Machine-learning estimates, not calculations

When the Sc<sub>Hf</sub>–N<sub>O</sub> pair in monoclinic hafnium dioxide is calculated with ML-HSE, the association energy (energy cost of separating the pair) for N<sub>O</sub>[4+] + Sc<sub>Hf</sub>[0] -> (N<sub>O</sub>–Sc<sub>Hf</sub>)[4+] is 1.66 eV. We ran estimated HSE on the C<sub>O</sub>–C<sub>La</sub> pair in hexagonal lanthanum(III) oxide [P-3m1, #164] and found that its association energy (energy cost of separating the pair) for C<sub>La</sub>[+] + C<sub>O</sub>[0] -> (C<sub>La</sub>–C<sub>O</sub>)[+] is 3 eV. When the V<sub>N</sub>–Sc<sub>Si</sub> pair in Si<sub>2</sub>N<sub>2</sub>O (disilicon dinitride oxide) [Cmc2<sub>1</sub>, #36] is calculated with ML-predicted HSE, the association energy (energy cost of separating the pair) for Sc<sub>Si</sub>[+] + V<sub>N</sub>[+] -> (Sc<sub>Si</sub>–V<sub>N</sub>)[2+] is 3.21 eV. When the Cd<sub>In</sub>–B<sub>Ga</sub> pair in InGaZnO<sub>4</sub> (indium gallium zinc oxide) [P2/m, #10] (an ordered alloy) is calculated with surrogate HSE, the association energy (energy cost of separating the pair) for Fermi energy at mid-gap is 0.12 eV. When the complex formed by interstitial vanadium and interstitial copper in diamond cubic elemental silicon is calculated with ML-HSE (remark: shallow levels aren't counted), the trap level E<sub>t</sub> − E<sub>v</sub> (0/+) is 0.69 eV. We ran estimated r²SCAN on molybdenum diffusing interstitially in tetragonal strontium titanium oxide [I4/mcm, #140] (charge state +3) and found that its migration barrier is 2.15 eV. When the Cl<sub>i</sub>–W<sub>Zr</sub> pair in m-zirconium oxide is calculated with estimated HSE, the association energy (energy cost of separating the pair) for W<sub>Zr</sub>[2+] + Cl<sub>i</sub>[0] -> (W<sub>Zr</sub>–Cl<sub>i</sub>)[2+] is 0.21 eV. We ran ML-predicted HSE on the Li<sub>Ga</sub>–La<sub>Ga</sub> pair in beta-gallia (remark: shallow levels aren't counted) and found that its trap level E<sub>t</sub> − E<sub>v</sub> (-/0) is 1.81 eV. We ran ML-estimated HSE on the Y<sub>Al</sub>–O<sub>Al</sub> pair in alpha-aluminium oxide [R-3c, #167] (remark: shallow levels aren't counted) and found that its trap level E<sub>t</sub> − E<sub>v</sub> (2-/-) is 4.89 eV. We ran ML-estimated r²SCAN on Si migration by the interstitial mechanism in WS2 [P63/mmc] (bulk 2H, charge -2) and found that its migration barrier is 1.01 eV. We ran ML-predicted HSE on the Pt<sub>Si</sub>–Pd<sub>C</sub> pair in 4H-carborundum (remark: shallow levels aren't counted) and found that its trap level E<sub>t</sub> − E<sub>v</sub> (0/+) is 0.95 eV. When Be on B's site next to Si on N's site in BN [F-43m] is calculated with ML-estimated HSE (remark: shallow levels aren't counted), the trap level E<sub>t</sub> − E<sub>v</sub> (-/0) is 2.59 eV.